# Approximate values from a learned model (not simulated directly)

With an ML model of a dielectric-dependent hybrid + spin-orbit coupling, we obtain for the β-Ga1.5In0.5O3/β-Ga1.5Al0.5O3 heterojunction, (−201) orientation, at the in-plane lattice constant of β-Al0.75Ga1.25O3 (remark: this method failed a lab check) a ΔEc (β-Al0.5Ga1.5O3 relative to β-In0.5Ga1.5O3) of 0.62 eV. With ML-r²SCAN, we obtain for Zn in dilute solid solution in In (No. 139) a solution energy relative to the elemental solute of 0.41 eV.